Estimates for ideal, clean interfaces

Formula  Theory  Remark  Result
TiAl(101)/V-terminated VB<sub>2</sub>(0001) (aluminium diboride type)  estimated r2SCAN+rVV10  this method has passed no lab check, and failed one on pairs that react  reversible work per unit area to separate the interface into two free surfaces 4.55 J m-2
tetragonal WSi<sub>2</sub>(001) grown on B2 TbZn(100)  estimated r2SCAN+rVV10  -  work per unit area to separate the interface into two free surfaces 3.47 J m-2
cubic RbF(100) grown on cubic ThO<sub>2</sub>(111)  estimated r2SCAN+rVV10  -  work per unit area to separate the interface into two free surfaces 0.41 J m-2
tetragonal Ba<sub>2</sub>Nb<sub>5</sub>O<sub>9</sub>(001) grown on cubic CdTe(100)  estimated r2SCAN+rVV10  this method failed a lab check: work of separation  work per unit area to separate the interface into two free surfaces 0.93 J m-2
orthorhombic IrGe(001) grown on tetragonal SrMoO<sub>4</sub>(001)  estimated r2SCAN+rVV10  this method failed a lab check: work of separation  work per unit area to separate the interface into two free surfaces 0.62 J m-2
rhombohedral Sb(01-15) grown on tetragonal Ta<sub>2</sub>Ni(110)  estimated r2SCAN+rVV10  -  work per unit area to separate the interface into two free surfaces 3.16 J m-2
cubic SrPd<sub>2</sub>(100) grown on α-NdB<sub>3</sub>O<sub>6</sub>(10-1)  estimated r2SCAN+rVV10  this method failed a lab check: work of separation  work per unit area to separate the interface into two free surfaces 1.18 J m-2
Cmcm HfGe2(010) on Pm-3m Ba3SnO(110)  estimated r2SCAN+rVV10  -  work per unit area to separate the interface into two free surfaces 1.17 J m-2
hexagonal Nb<sub>2</sub>GaC(0001) grown on CaF2-type NiSi<sub>2</sub>(110)  estimated r2SCAN+rVV10  -  work per unit area to separate the interface into two free surfaces 4.41 J m-2
α-Ta(100) grown on orthorhombic ScAlN<sub>2</sub>(110) [wurtzite (10-10)]  estimated r2SCAN+rVV10  this method failed a lab check: work of separation  work per unit area to separate the interface into two free surfaces 2.6 J m-2
rhombohedral Y<sub>2</sub>C(0001) grown on hexagonal AlN(0001)A  estimated r2SCAN+rVV10  this method failed a lab check: work of separation  work per unit area to separate the interface into two free surfaces 3.41 J m-2
body-centered cubic Mo(100) grown on tetragonal WSi<sub>2</sub>(101)  estimated r2SCAN+rVV10  -  work per unit area to separate the interface into two free surfaces 4.55 J m-2
TaN(10-10) (P-6m2) grown on orthorhombic CuSbS<sub>2</sub>(001)  estimated r2SCAN+rVV10  this method failed a lab check: work of separation  work per unit area to separate the interface into two free surfaces 0.66 J m-2
hexagonal GaN(0001)B grown on hexagonal LiO(0001)  estimated r2SCAN+rVV10  -  work per unit area to separate the interface into two free surfaces 2.22 J m-2
MAX-phase Ti<sub>2</sub>GaN(0001) grown on cubic Ir(100)  estimated r2SCAN+rVV10  -  work per unit area to separate the interface into two free surfaces 6.98 J m-2
antiperovskite Ti<sub>3</sub>AlC(111) grown on tetragonal TaMoN(001)  estimated r2SCAN+rVV10  -  work per unit area to separate the interface into two free surfaces 2.85 J m-2